## RbGaSe3 [P21/c]
ML-r2SCAN+rVV10 results
C11: 29 GPa